| Crystal | Symmetry | System | Functional | Remark | Result |
|---|---|---|---|---|---|
| BaSbNbO6 | P-31c | neutral Sb vacancy, Sb-rich | ML-r²SCAN | - | formation energy 9.82 eV |
| 2L-InOCl | - | - | ML-r2SCAN+rVV10 | this method failed a lab check | work of separation 0.211 J/m² |
| orthorhombic Ag2ZnSiSe4 | Pmn2_1 | - | ML-r2SCAN+rVV10 | - | mean lattice thermal conductivity with one isotope of each element at 300 K by the Boltzmann equation in r2SCAN 0.70 W/(m K) |
| PdSi/H-terminated diamond(001) interface | - | - | ML-r²SCAN | - | interface energy 1.41 J/m² |
| Al8BiAs7 | Fmm2 | - | ML-r2SCAN, quasi-harmonic to first order | - | mean linear thermal expansion at 300 K by r2SCAN 5.0 10⁻⁶/K |
| orthorhombic PbZrO3(001)/rhombohedral Bi2GeTe4(0001) heterojunction | - | - | ML-r2SCAN+rVV10 with HSE06 band edges | - | valence offset (film less substrate) -0.64 eV |
| hexagonal Sr2C12HF | P-6m2 | - | ML-HSE06 | - | predicted band gap 0.00 eV |
| orthorhombic Mg4Se3O | Pmn2_1 | (010) facet, from the bulk band edges | ML-HSE06 | - | ionization energy 6.65 eV |
| monoclinic Nb2N3Cl | P2_1 | - | ML-r²SCAN | - | formation energy -1.15 eV per atom |
| monoclinic AuCrTe4 | P2_1/c | - | ML-r2SCAN, quasi-harmonic to first order | - | mean linear thermal expansion at 300 K by r2SCAN 12.3 10⁻⁶/K |
| orthorhombic Y2Pd3 | Cmce | (021) facet | ML-r²SCAN | - | work function 3.30 eV |
| BaLa2ZnO5 | I4/mcm | Li on Zn's site | ML-r2SCAN with HSE06 band edges | further charges may be stable | transition level above valence band (+1/0) 0.54 eV |